* (11-24) hexagonal SnNbTiB3 surface in P-6m2, #187: ML-r2SCAN workfunction 4.1 eV
* (2 1 0) tetragonal CaVO surface in P4/nmm, #129: ML-r2SCAN workfunction 2.5 eV
* (2 0 1) orthorhombic Al9Cu5Fe15 surface in Cmmm, #65: ML-r2SCAN workfunction 4.6 eV
* (01-11) trigonal Sn2Au2CaBa surface in P-3m1, #164: ML-r2SCAN workfunction 3.2 eV
* (10-12) hexagonal Zr11Y surface in P6/mmm, #191: ML-r2SCAN workfunction 3.4 eV
* (1 0 0) tetragonal Th4Si3S surface in I4/mmm, #139: ML-r2SCAN workfunction 3.4 eV
* (1 0 3) tetragonal Ca2La4O surface in I4/mmm, #139: ML-PBEsol workfunction 2.8 eV
* (1 1 1) tetragonal Ti2Sb surface in I4/mcm, #140: ML-r2SCAN workfunction 3.9 eV
* In4ZnBi4 in I4/m, (301) surface: ML-r2SCAN+rVV10 workfunction 4.1 eV
* (1 1 1) tetragonal Ti2SbAl surface in P4/mmm, #123: ML-PBEsol workfunction 4.3 eV
* MgPdZn2 in Fm-3m, (211) surface: ML-r2SCAN workfunction 4.0 eV
* TaNb6Pd in Pm-3, (321) surface: ML-r2SCAN workfunction 3.8 eV